compound, symmetry, system, functional, result
KAgNpI₆, P3̄1c, -, ML-r2SCAN+rVV10, hole mass (in the ab plane) 5.4 m_e
Mo₂Ni₅Ge₂, P1̄, -, ML-r²SCAN, interband ε2 (0.75 eV) 64
Rb₂MnW₃O₁₁, R3̄c, at 300 K, ML-r2SCAN+U, lattice thermal conductivity (c) 1.14 W/(m K)
Hf₄AgSi₄, C2/m, -, ML-r²SCAN, sunlight absorbed by an opaque piece 47.0 %